Estimated by a model fitted to DFT

Compound, Theory, Ideal work of separation [J m⁻²]
film of hexagonal YCuO₂(11-20) on rhombohedral MgPSe₃(0001), ML-estimated r²SCAN+rVV10, 0.44